Output of a DFT surrogate for materials that may not exist (not simulated directly).

ML-r2SCAN+rVV10 gives LiIn2AgSn2Te4Se4 (Cm, no. 8) an effective mass of holes of 0.6 mₑ.
ML-DFT-r2SCAN gives ScGaSnMoO8 (Pmn21, no. 31) an effective mass of holes of 2.7 mₑ.
ML-DFT-r2SCAN predicts that Cs3Hg2NiF9 (P1, no. 1) has an effective mass of holes of 1.9 mₑ.
ML-r2SCAN+rVV10 gives RbAgLaBr5 (C2/c) an effective mass of holes of 4 mₑ.
ML-r2SCAN+rVV10 predicts that CH10AlFN2O6As2 (Cmcm, no. 63) has an effective mass of holes of 6 mₑ.
ML-DFT-r2SCAN predicts that PbBe15O16 (P3, no. 143) has an effective mass of holes of 2.2 mₑ.
ML-DFT-r2SCAN predicts that Ba4Cr2NbS9 (P321) has an effective mass of holes of 3 mₑ.
ML-r2SCAN+rVV10 gives Al2SbAs (I-42d, no. 122) an effective mass of holes of 0.5 mₑ.